Calculated results with some random noise added

monoclinic HfO2 (P21/c), Pd diffusing interstitially, monoclinic, q=0; approximate DFT-HSE06; E_m in the (1 0 0) plane 2.68 eV
monoclinic HfZrO4 (Pc), pair made of a C substitutional on O and a Sc substitutional on Hf, an ordered alloy; approximate DFT-HSE06; complex binding energy (neutral pair from neutral constituents, isolated defects minus complex) 2.94 eV